Estimated by a model fitted to DFT

formula, case, method, remark, charge-state transition level (0/2−) under the CBM [eV]
monoclinic HfO2, defect pair of Nb at the Hf position and an interstitial Cu atom, ML-estimated DFT-HSE06, shallow levels aren't counted, 0.56